Machine-learning estimates, not calculations

At the ML-estimated r2SCAN+rVV10 level, a tetragonal TiGa<sub>3</sub>(001)/hexagonal titanium monoselenide (10-10) stack shows a work of separation of 1.5 J/m². At the ML-estimated r2SCAN+rVV10 level, I4/m Zr5Te4(110) on Pnma Ca2Si(001) (remark: this method failed a lab check: work of separation) shows a work of separation of 1.3 J/m².